Estimates for ideal, clean interfaces

surrogate r2SCAN+rVV10 predicts that a Ca(111) coating on V-terminated A15-structured V3Si(001) (remark: this method has passed no lab check, and failed one on pairs that react) has an ideal work of separation of 2.12 J/m².

surrogate r2SCAN+rVV10 gives P63/mmc Re(0001) on P63mc ZnS(0001)A [4H polytype] (remark: this method failed a lab check: work of separation) an ideal work of separation of 2.07 J/m².

surrogate r2SCAN+rVV10 predicts that the L12 NbRh3(100)/CsCl-type NdHg(100) interface has an ideal work of separation of 4.18 J/m².

surrogate r2SCAN+rVV10 gives the hexagonal NbN(10-10)/cubic CdF2(110) interface (remark: this method failed a lab check: work of separation) an ideal work of separation of 1.02 J/m².

surrogate r2SCAN+rVV10 gives Im-3m K(100) on Pm-3m LaCd(110) an ideal work of separation of 0.54 J/m².

surrogate r2SCAN+rVV10 predicts that the orthorhombic MoP2(010)/TaN(10-10) [P-6m2] interface has an ideal work of separation of 0.71 J/m².

surrogate r2SCAN+rVV10 predicts that P63/mmc MnTe(0001) on R-3m KErS2(10-11) has an ideal work of separation of 0.61 J/m².

surrogate r2SCAN+rVV10 predicts that the orthorhombic VB(001)/orthorhombic LaRh(111) interface has an ideal work of separation of 3.26 J/m².

surrogate r2SCAN+rVV10 gives Fddd Ag2SO4(001) on Cm ScAl3N4(010) [wurtzite (11-20)] an ideal work of separation of 1.59 J/m².

surrogate r2SCAN+rVV10 predicts that the rhombohedral RbSmS2(0001)/rhombohedral Sb2Te2Se(0001) interface has an ideal work of separation of 0.26 J/m².

surrogate r2SCAN+rVV10 predicts that the orthorhombic CaCl2(110)/cubic GaSb(110) interface has an ideal work of separation of 0.28 J/m².

surrogate r2SCAN+rVV10 predicts that Pm-3m CoGa(110) on I-42m V3S(110) has an ideal work of separation of 3.07 J/m².

surrogate r2SCAN+rVV10 gives a CuAu(101) coating on SiO2(111) (α-cristobalite type) (remark: this method failed a lab check: a work of adhesion's change between two substrates) an ideal work of separation of 0.51 J/m².

surrogate r2SCAN+rVV10 gives P63/mmc Mg(0001) on F-43m SiC(111)B (remark: this method failed a lab check: work of separation) an ideal work of separation of 2.93 J/m².

surrogate r2SCAN+rVV10 predicts that the antiperovskite Ti3AlN(100)/tetragonal Cu2S(101) interface (remark: this method failed a lab check: work of separation) has an ideal work of separation of 1.99 J/m².

surrogate r2SCAN+rVV10 predicts that the orthorhombic Nb3B4(001)/monoclinic ZnSiO3(100) interface (remark: this method failed a lab check: work of separation) has an ideal work of separation of 2.25 J/m².

surrogate r2SCAN+rVV10 gives the CsCl-type PrCd(110)/cubic YZn(100) interface an ideal work of separation of 2.12 J/m².

surrogate r2SCAN+rVV10 gives the orthorhombic BaCO3(101)/β-NaN3(01-12) interface an ideal work of separation of 0.41 J/m².

surrogate r2SCAN+rVV10 gives the cubic Ba3SnO(100)/α-Ti3AlC2(0001) interface an ideal work of separation of 2.06 J/m².

surrogate r2SCAN+rVV10 gives the rhombohedral Zr3O(11-23)/tetragonal Ba2PbO4(001) interface (remark: this method failed a lab check: work of separation) an ideal work of separation of 3.48 J/m².

surrogate r2SCAN+rVV10 gives P63/mmc Hf(0001) on I4/mcm Zr2Si(001) an ideal work of separation of 3.65 J/m².